Values estimated by a neural network for known or invented materials (not first-principles results).

Task: estimate the ML-r2SCAN+rVV10 result for Np4H8N2O3 (P21/c).
Answer: effective hole mass 15.1 m0

Q: What does ML-DFT (r2SCAN) give for K5Sc5Te4Se6O40 (C2/c)?
A: The effective hole mass is 14.6 m0.